Please note that all values here are machine-learned estimates of the indicated method's results, not actual calculations or measurements. Some random noise has been added.

Entry for SiGe, ordered as zinc blende (the real alloy is random) containing H substituting for Si and In on the Ge sublattice as nearest neighbours: surrogate HSE06 pair binding energy (neutral charge states, negative if unbound) = 1.71 eV.
Surrogate HSE06 binding energy for Pd occupying one Zn site with one H atom in an interstitial position as its nearest neighbour in ZnTe (remark: all defects neutral): 2.3 eV.
The predicted binding energy (neutral pair relative to its separate neutral parts, positive if bound) for an extra Ru atom between lattice sites and F occupying one Si site in adjacent positions in the SiGe, ordered as zinc blende (the real alloy is random) lattice, using surrogate HSE06, is 2.5 eV.
Our surrogate HSE06 estimate of the pair dissociation energy (energy needed to split the neutral pair into isolated neutral defects) for the nearest-neighbour configuration of Bi occupying one O site and the Zn interstitial in SnO is about 0.48 eV.
The binding energy of the added interstitial for the complex formed when the W interstitial joins a single S4V defect in silicon (remark: all defects neutral), according to surrogate HSE06, is 0.5 eV.
Question: For Ta(110) on FeB-type TiB(101) with 5.8 N atoms per square nanometre between them (remark: not checked against measurements), what is the work of separation in surrogate r2SCAN? Answer: 3.31 J/m².
For the Pb(001)/RuSi(110) (caesium chloride structure) interface after the addition of 2.8 atoms/nm² of H (remark: not checked against measurements), the work of adhesion (energy per area to part the interface into relaxed surfaces, leaving the impurity where the energy is lower) at the surrogate r2SCAN level of theory is 0.84 J/m².
When a single Te atom replacing Ge at the Ge(111) face beneath a layer of Bi (remark: an idealized interface) is treated with surrogate r2SCAN, the segregation energy (final minus initial energy as the dopant leaves the semiconductor interior for the best interface site) is -1.5 eV.
In the case of a pair of adjacent defects in Si comprising one S atom in place of a host Si atom and a single Ni atom replacing Si, the neutral-pair binding energy from surrogate HSE06 is 2.14 eV.
The binding energy (cost of moving the two defects far apart, all species neutral) that surrogate HSE06 assigns to a single vanadium interstitial and the F interstitial in adjacent positions in the germanium lattice is 1.1 eV.
As for the first-neighbour pair formed by an interstitial Nb atom and an interstitial Cl atom in rock-salt MgO, the pair binding energy (neutral charge states, negative if unbound) with surrogate HSE06 comes out at 5.98 eV.
With exchange and correlation described by surrogate HSE06, the binding energy (cost of moving the two defects far apart, all species neutral) for substitutional N on the Ge site adjacent to a single F interstitial in SiGe (F-43m) is about 2.6 eV.
Density functional theory with surrogate HSE06 puts the defect-pair binding energy for monolayer WS2 with one Cr atom adsorbed on the sheet sitting right next to F on the S sublattice (remark: all defects neutral) at 3.13 eV.
For the nearest-neighbour configuration of F at a site normally held by Si and one La atom in place of a host Ge atom in SiGe, ordered as zinc blende (the real alloy is random), the surrogate HSE06 complex binding energy (sum of the two neutral formation energies minus that of the neutral pair) is 4.22 eV.
